# Predictions of a model fitted to DFT for known or invented materials (not first-principles results)

| compound | symmetry | case | theory | remark | result |
|---|---|---|---|---|---|
| Pbca HfO2(010) on Fd-3m Ge(111) | - | - | ML-r2SCAN+rVV10 | this method failed a lab check | work of separation 1.31 J/m² |
| SiYOxNy glass (Si:Y = 71:29, O:N = 61:39) | - | - | ML-r2SCAN | a learned potential made the glass | predicted gap with tail states 3.54 eV |
| La₀.₆₂Na₀.₂₄Zr₀.₁₄O₁.₃₃ glass | - | - | ML-r2SCAN+rVV10 | a learned potential made the glass | Young's modulus 73 GPa |
| Ti2Al2CuF15 | Cm | - | ML-r2SCAN+U | - | hole mass 17.7 m_e |
| Fm-3m Cu(100) on I41/amd MoB(001) | - | - | ML-r2SCAN+rVV10 | this method failed a lab check | work of separation 3.66 J/m² |
| Ag₅Hf₂Cl₁₃ | C2/m | - | ML-r2SCAN | - | electronic permittivity by r2SCAN 3.56 |
| Ba5Mo2N7 | P-1 | (001) surface | ML-r2SCAN | - | ionization potential 1.95 eV |
| KTaO₃/NaTaO₃ heterojunction, coherently strained to (001)-oriented La₀.₅Bi₀.₅ScO₃ | - | - | an ML model of a dielectric-dependent hybrid+SOC | this method failed a lab check | electron barrier from the first layer into the second 0.29 eV |
| Ba₂CuSe₃ | P3̄ | (0001) slab | ML-r2SCAN | - | work function 4.52 eV |
| Cs3Ra5Sr2Bi3Te3O22 | F-43m | (110) surface | ML-r2SCAN | - | ionization potential 4.50 eV |
| CsLi₂BiI₃Br₃ | Imm2 | (1 1 0) slab | ML-r2SCAN+rVV10 | - | ionization potential 6.47 eV |
| In₀.₈₁₂₅Ga₀.₁₈₇₅As₀.₅₆₂₅P₀.₄₃₇₅/In₀.₀₆₂₅Al₀.₅₆₂₅Ga₀.₃₇₅As₀.₄₃₇₅Sb₀.₅₆₂₅ heterojunction, coherently strained to (110)-oriented In₀.₁₈₇₅Al₀.₁₂₅Ga₀.₆₈₇₅As | - | - | ML-HSE06+SOC | this method failed a lab check | electron barrier from the first layer into the second 0.55 eV |
| Ge₀.₉Bi₀.₁O₁.₉₅ glass | - | - | ML-r2SCAN+rVV10 | a learned potential made the glass | Young's modulus 41.7 GPa |
| InGa(BO3)2 | R-3 | O vacancy | ML-HSE06 | further charges may be stable | transition level above valence band (0/-1) 5.07 eV |
| Eu on 6H-SiC(000-1) | - | - | ML-r2SCAN | - | interface energy 1.04 J/m² |
| R3̄m Ba₂NF (101̄4) covered by Im3̄m Ta (100) | - | - | ML-r2SCAN+rVV10 with HSE06 band edges | this method failed a lab check | electron barrier 0.02 eV |
| CaCo(AsO₄)F | C2/c | - | ML-HSE06 | - | predicted band gap 4.32 eV |
| BaMgF4 | I41/a | interstitial F, in the growth that favours it most | ML-r2SCAN with HSE06 band edges | further charges may be stable | formation energy with Fermi level in mid gap -0.89 eV |
| hafnium molybdate | C2/c | C incorporated on the O sublattice | ML-r2SCAN with HSE06 band edges | further charges may be stable | transition level above valence band (+1/0) 3.30 eV |
| amorphous Al65Si35 oxynitride with 62% N | - | - | ML-r2SCAN with HSE06's shift | a learned potential made the glass; this method failed a lab check | predicted Tauc gap 4.59 eV |
| GaSe2 | P1 | interstitial Fe | ML-r2SCAN+rVV10 with HSE06 band edges | further charges may be stable | transition level above valence band (+1/0) 0.99 eV |
| SnP4O12 | C2/c | - | ML-r2SCAN | without LO-TO splitting | highest zone-center phonon frequency 1384 cm⁻¹ |
| V₂AuAl | P4/mmm | - | ML-BEEF-vdW | - | formation energy -0.26 eV per atom |
| Fm-3m Au(111) on P-1 In4Sn3O12(01-1) | - | - | ML-r2SCAN+rVV10 with HSE06 band edges | this method failed a lab check | electron barrier 0.10 eV |
| Pr₂Mn₇B₃ | P6/mmm | - | ML-r2SCAN | 4f levels left out | predicted band gap 0.00 eV |
| In₀.₅₆₂₅Al₀.₄₃₇₅As₀.₆₂₅P₀.₃₇₅/AlP₀.₄₃₇₅Sb₀.₅₆₂₅ heterojunction, coherently strained to (001)-oriented InP | - | - | ML-HSE06+SOC | this method failed a lab check | electron barrier from the first layer into the second 0.12 eV |
| Sr₂ZrPaCl₁₂ | Aem2 | - | ML-r2SCAN+U+rVV10 | - | hole mass 47 m_e |
| TaC₁₀N₂H₁₀Cl₄ | C2/m | - | ML-HSE06 | - | predicted band gap 1.58 eV |
| I4/mcm Ta2Si(211) on F-43m BAs(110) | - | - | ML-r2SCAN+rVV10 with HSE06 band edges | this method failed a lab check | electron barrier 1.23 eV |
| ZnTe/InAs₀.₈₇₅Sb₀.₁₂₅ heterojunction, coherently strained to (001)-oriented In₀.₆₂₅Al₀.₃₇₅As | - | - | ML-HSE06+SOC | this method failed a lab check | electron barrier from the first layer into the second -1.57 eV |
| monolayer WSi2N4 on PdTe2 | - | - | ML-r2SCAN+rVV10 | - | unrelaxed work of separation 0.27 J/m² |
| HfPt3 on ZnO(0001) | - | - | ML-r2SCAN with HSE06 band edges | this method failed a lab check | electron barrier -0.52 eV |